Approximate values from a learned model for possibly hypothetical materials (not simulated directly).

* non-crystalline aluminum germanium calcium silicon oxide (Ge/(Al+Ge+Ca+Si) = 0.15, Ca/(Al+Ge+Ca+Si) = 0.15, Si/(Al+Ge+Ca+Si) = 0.11): ML-r²SCAN with HSE06's shift (remark: a learned potential made the glass; this method failed a lab check) predicted Tauc gap 5.18 eV
* BaGdCuSe3 (#22): ML-r²SCAN+rVV10 (remark: without LO-TO splitting) ω_max(Γ) 199 cm^-1